Crystal & Symmetry & Method & Formation energy [eV/atom] \\
\hline
AuSc$_5$Se$_4$ & I4/m & ML-r2SCAN & -1.63 \\
Li$_5$BSb$_4$ & P4/m & ML-r2SCAN & -0.34 \\
Ba$_{27}$GaSn$_2$Au$_6$ & P4/mmm & ML-r2SCAN & -0.41 \\
WIr$_{27}$Al$_{26}$ & Pm$\bar{3}$m & ML-r2SCAN & -0.95 \\
Y$_4$MgSc$_2$S$_8$ & R$\bar{3}$m & ML-r²SCAN+rVV10 & -2.21 \\
K$_6$RuLi$_2$ & P2$_1$/c & ML-r2SCAN & 0.14 \\
Rb2Y2ThNb2Zn2 & C2/m & ML-r2SCAN & 0.05 \\
ScCoGe$_2$ & P4/nmm & ML-r2SCAN & -0.52 \\
GdCa7Ni6Ti2O22 & P1 & ML-r²SCAN+U & -2.42 \\
Zn$_4$TiGe$_2$SiN$_8$ & P2 & ML-r2SCAN & -0.65 \\
NaMoH$_6$ & C2/m & ML-r²SCAN+U & -0.11 \\
Ge$_2$Te$_2$Se & Fdd2 & ML-r²SCAN+rVV10 & -0.08 \\